Machine-learning estimates, not calculations

compound & method & ideal work of separation [J m⁻²] \\
\hline
film of F-43m ZrCoBi(100) on I4/mmm K2UO4(001) & ML-estimated r2SCAN+rVV10 & 0.98 \\
film of I4/mcm CuAl2(211) on Pm-3m ThRh3(111) & ML-estimated r2SCAN+rVV10 & 3.84 \\